Approximate values from a learned model for possibly hypothetical materials (not first-principles results)

crystal; functional; remark; interface separation energy [J/m²]
Ba (110) deposited on C49-type TiSi₂ (010); ML-r2SCAN+rVV10; this method failed a lab check; 1.8
Bi (0001) deposited on MoN (101̄1); ML-r2SCAN+rVV10; this method failed a lab check; 1.3
Pd (111) deposited on Pd₂Si (112̄1); ML-r2SCAN+rVV10; this method failed a lab check; 3.6
Re (0001) deposited on Ti₂N (110); ML-r2SCAN+rVV10; this method failed a lab check; 3.9